# ML estimates for known or invented materials

LiSbSe2 (Pnma), Sb on the Li site, in the growth environment that most promotes this defect / ML-r2SCAN+rVV10 with HSE06 band edges (remark: further charges may be stable) / formation energy with Fermi level in mid gap 0.6 eV